# Estimates from a network trained on simulations (not first-principles results)

We ran ML-r2SCAN with HSE06 band edges on Cl on O's site in Ag2SO4 [Fddd] (in the growth that favours it most) (remark: further charges may be stable) and found that its defect formation energy at the valence band maximum (q = +1) is 0.82 eV. We ran ML-r2SCAN+U+rVV10 on CrOAt [Pmmn, no. 59] and found that its ratio of bulk modulus to shear modulus is 1.52. We ran ML-r2SCAN on Ba2Ru2As2C [C2/m, no. 12] and found that its bare Drude plasma energy is 2.84 eV. We ran ML-r2SCAN on LuSr3IrO6 [C2/c, no. 15] and found that its average speed of sound is 3.17 km s⁻¹. We ran ML-r2SCAN+rVV10 shifted to the HSE06 gap on TlCoO2(OH)2 [C2, no. 5] and found that its direct-transition absorption onset at α = 10 × 10⁴ cm⁻¹ is 3.11 eV. When Ca2ZrGa2 [P4/mbm, no. 127] is calculated with ML-r2SCAN, the single-crystal elastic constant C13 is 40 GPa. When C16H13FO3S [P-1] is calculated with ML-r2SCAN+rVV10 shifted to the HSE06 gap, the refractive index n (λ → ∞) is 1.77. When Rb3CdNp2O9 [P3m1, no. 156] is calculated with ML-r2SCAN+U, the maximum spin moment within an atomic sphere is 0.90 Bohr magnetons. When Ge3Zn4 [P21/m, no. 11] is calculated with ML-r2SCAN, the ħω_p,min is 2.22 eV. We ran ML-r2SCAN on Ca2Pt3Mn2 [C2/m, no. 12] and found that its average speed of sound is 2.23 km s⁻¹. We ran ML-r2SCAN + SOC on BiCrO4F [P-4m2, no. 115] and found that its bandgap (r2SCAN, SOC included) is 2.23 eV. When Ti6La5VN14 [P1] is calculated with ML-r2SCAN, the DOS at EF is 0.107 per eV per atom. When Ba8AgGa3 [R-3m, no. 166] is calculated with ML-r2SCAN+rVV10, the single-crystal elastic constant C33 is 24 GPa. We ran ML-r2SCAN with HSE06 band edges on Hf2Ga on AlN(10-10) (remark: this method failed a lab check) and found that its p-type barrier height is 3.28 eV. When Ga2Se5 [C2, no. 5] is calculated with ML-r2SCAN, the cohesion energy is 3.08 eV per atom. We ran ML-r2SCAN+rVV10 on Rb4Ru2OI10 [I4/mmm, no. 139] (absolute temperature 300 K) and found that its CV/V is 1.07 MJ/(m³ K).